CaHgSe2 (R3m), interstitial H, in the growth that favours it most; ML-r²SCAN+rVV10 with HSE06 band edges (remark: further charges may be stable); formation energy with Fermi level in mid gap: 0.82 eV
NaCuZrS3 (Cmcm, orthorhombic), Mn_Zr, growth conditions giving the lowest defect formation energy; ML-r²SCAN with HSE06 band edges (remark: further charges may be stable); formation energy with Fermi level in mid gap: 0.54 eV